{"formula": "C13H14N2O6", "sg": "P6_3mc", "xc": "ML-r2SCAN+rVV10", "G-modulus [GPa]": 6.6}